ML-r2SCAN gives the Au3Pd/a-Al2O3 interface, with 4.5 interfacial O atoms per nm² (remark: a learned potential made the glass) an unrelaxed work of adhesion of 2.0 J m⁻².